compound, space group, case, functional, remark, result
Na2CdSnS4, P-1, (10-2) surface, ML-r2SCAN meta-GGA, -, surface energy per unit area 0.29 J m⁻²
glassy As31Sb5Se43Te21, -, -, ML-r²SCAN+D3, a learned potential made the glass, estimated E_gap (excl. tail states) 1.35 eV
cubic TiIrBi, "F-43m, cubic", -, ML-r2SCAN meta-GGA, -, static dielectric constant κ 29.6
orthorhombic TlVO3 (thallium(I) metavanadate), "Pma2, orthorhombic", Ag substitutional on O (Ag_O), ML-r²SCAN with HSE06 band edges, further charges may be stable, charge-state transition level (0/-) referenced to the VBM 2.88 eV
triclinic K24HgH5O36, "P-1, triclinic", -, ML-r²SCAN0, -, estimated energy band gap 2.57 eV
orthorhombic MgCl2·Na2O, "Pnma, orthorhombic", "(001) slab, from the bulk band edges", ML-r²SCAN+rVV10, -, E_vac − E_VBM 6.12 eV
AgZn2InTe4, I-42m, -, ML-r²SCAN+rVV10, -, "Tr(κ_L)/3 of the isotopically pure material at room temperature (BTE, r2SCAN functional) 3.7 W/(m·K)"
rhombohedral Ca5Pa2Te3S7, "R-3, rhombohedral", -, ML-r2SCAN meta-GGA, -, CBM effective mass 14.1 m₀